Estimates from a network trained on simulations for possibly hypothetical materials (not simulated directly).

Cd$_{3}$Hf deposited on HfO$_{2}$, interfacial oxygen 2 nm⁻²; ML-DFT (r2SCAN) (remark: a learned potential made the glass; this method failed a lab check); gate electrode EWF: 3.78 eV
CoTi deposited on HfSiO$_{4}$; ML-DFT (r2SCAN) (remark: a learned potential made the glass; this method failed a lab check); gate electrode EWF: 3.98 eV
crystalline W3Al on amorphous Al2O3; ML-DFT (r2SCAN) (remark: a learned potential made the glass; this method failed a lab check); gate electrode EWF: 4.21 eV
Pb3Sc on amorphous HfO2; ML-DFT (r2SCAN) (remark: a learned potential made the glass; this method failed a lab check); gate electrode EWF: 3.56 eV